Machine-learning estimates for real and hypothetical materials (not simulated directly)

Cu6Zn3Sn3Se4S8 (Cm) by ML-DFT-r2SCAN => predicted band-gap deformation potential dE_g/d ln V -2.7 eV
NbMnF6 (P-1, No. 2) by ML-r2SCAN+U => predicted band-gap deformation potential dE_g/d ln V -0.1 eV